ML estimates for known or invented materials

Q: What does ML-r2SCAN+rVV10 give for a film of Cu (111) on SrZn₂As₂ (0001) (remark: this method failed a lab check)?
A: The work of separation is 1.63 J/m².

Task: estimate the ML-r2SCAN+rVV10 result for a film of SrAu₂O₄ (110) on zinc-blende MgS (110) (remark: this method failed a lab check).
Answer: work of separation 1.73 J/m²

Task: estimate the ML-r2SCAN+rVV10 result for a film of TiSi₂ (021) [Cmcm] on AlP (100) (remark: this method failed a lab check).
Answer: work of separation 1.94 J/m²

Q: What does ML-r2SCAN+rVV10 give for a film of NbRuSb (110) on Zn₂PN₃ (100) (remark: this method failed a lab check)?
A: The work of separation is 1.81 J/m².